Crystal & Symmetry & Case & Theory & Result \\
\hline
C20H13IO2S & P-1 & - & ML-r²SCAN+rVV10 shifted to the HSE06 gap & double refraction at long wavelengths 0.41 \\
Mg2Co3Au & R-3m & - & ML-r2SCAN & absorptive part ε_2 of the interband dielectric function averaged from 800 to 2500 nm 35.1 \\
Cs2TlGa3F12 & R-3m & - & ML-r2SCAN & effective hole mass parallel to the ab plane 8.3 m0 \\
Sr2NpMoO6 & P21/c & - & ML-r²SCAN+U and HSE06 & wavenumber ν̃ of the most intense IR line 533 cm-1 \\
Ti3GeO8 & C222 & neutral vacant oxygen site & ML-HSE06 & M_tot(with vacancy) − M_tot(pristine) 0.003 Bohr magnetons \\
NiIr5 & Pmmn & - & ML-r2SCAN & maximum local magnetic moment 0.50 Bohr magnetons \\
Ba2LaCu4NiGe4 & P-3m1 & - & ML-r2SCAN & real part of the relative permittivity at 633 nm -2.9 \\
Ca6TaAl15Ga9 & Pmm2 & - & ML-r2SCAN & absorptive part ε_2 of the interband dielectric function averaged from 800 to 2500 nm 42.8 \\